Machine-learning estimates, not calculations

crystal	space group	case	theory	result
β-Ga2O3	-	single N atom replacing O as a nearest neighbour of Cd occupying one Ga site	estimated HSE06	pair binding energy at total charge 0 0.45 eV
zinc-blende SiGe	F-43m	Si_Ge-V_Si complex, an ordered alloy	ML-HSE06	binding energy associated with Si_Ge(0) + v_Si(-2) → Si_Ge–v_Si(-2) 0.6 eV
alpha-Al2O3	R-3c	K replacing an Al atom next to substitutional Ti on the Al sublattice	ML-estimated HSE06	binding energy for E_F pinned at the conduction band's bottom -0.7 eV
monoclinic HfO2	P21/c	C on Hf's site next to F on O's site	ML-HSE06	binding energy of the pair in charge state +2 0.55 eV
zinc-blende ZnSe	-	cadmium replacing a zinc atom paired with substitutional fluorine on the selenium sublattice	estimated HSE06	energy gain upon Cd_Zn(0) + F_Se(+1) → Cd_Zn–F_Se(+1) 0.32 eV
alpha-quartz SiO2	P3221	iodine replacing an oxygen atom next to substitutional phosphorus on the oxygen sublattice	surrogate HSE06	binding energy associated with I_O(+1) + P_O(+1) → I_O–P_O(+2) 0.22 eV
HfSiO4	I41/amd	Zn_Si-H_i pair	ML-HSE06	binding energy (positive if they attract) (between neutral defects) 6.05 eV
HfZrO4	Pc	Be on Zr's site next to Lu on Hf's site, an ordered alloy	estimated HSE06	reaction energy gain for Be_Zr(+1) + Lu_Hf(0) → Be_Zr–Lu_Hf(+1) 1.33 eV
C-type Y2O3	-	interstitial Mn next to the Mn_i defect	surrogate HSE06	complex binding energy for total charge -1 0.5 eV
hexagonal La2O3	P-3m1	Ag on La's site next to Ag on La's site	estimated HSE06	Fermi-level-dependent binding energy at mid-gap -0.23 eV
diamond cubic Si	Fd-3m	Cr_i interstitial beside interstitial chromium	ML-predicted HSE06	binding energy (attraction positive) for Cr_i(0) + Cr_i(0) → Cr_i–Cr_i(0) 0.98 eV
β-Si3N4	-	nearest-neighbor pair of tin replacing a silicon atom and niobium on the silicon site	estimated HSE06	binding energy of the complex formed via Nb_Si(0) + Sn_Si(0) → Nb_Si–Sn_Si(0) 0.13 eV